Learned estimates of DFT results for possibly hypothetical materials:

| formula | functional | remark | electron barrier height [eV] |
|---|---|---|---|
| tetragonal Ta5Ge3(211)/tetragonal Ag4SiO4(111) | ML-r²SCAN+rVV10 with HSE06 band edges | this method failed a lab check | 0.44 |
| fcc Th(100)/tetragonal ScVO4(110) | ML-r²SCAN+rVV10 with HSE06 band edges | this method failed a lab check | 0.32 |
| hexagonal WC(10-10)/cubic GaSb(110) | ML-r²SCAN+rVV10 with HSE06 band edges | this method failed a lab check | 0.17 |
| Fm-3m TiN(100) on I-42d CuBS2(110) | ML-r²SCAN+rVV10 with HSE06 band edges | this method failed a lab check | 0.77 |